Within ML-r2SCAN, In5Mg2 (3 1 0) (I4/mmm, No. 139) is found to have an E_surf of 0.5 J/m².
Aluminum substituting for magnesium in ZnMg3O4 (Pmmm, No. 47) (in the growth that favours it most) was studied in ML-r2SCAN with HSE06 band edges (remark: further charges may be stable), where its E_form (EF at midgap) equals 0.1 eV.
Within ML-r2SCAN, Cu5ZrY4 (P4/mmm, No. 123) is found to have a bare plasma frequency ωpl of 4.1 eV.
Within ML-r2SCAN, RhAlSr3O6 (P1, No. 1) (remark: without LO-TO splitting) is found to have an ω_max(Γ) of 696 cm^-1.